{"formula": "Y2O3(110) on B(01-12)", "xc": "ML-r2SCAN+rVV10", "remark": "this method failed a lab check", "work of separation W_sep [J/m²]": 2.34}
{"formula": "NiPt6Al", "sg": "Fm-3m, cubic", "xc": "ML-r²SCAN", "shear modulus of elasticity [GPa]": 86}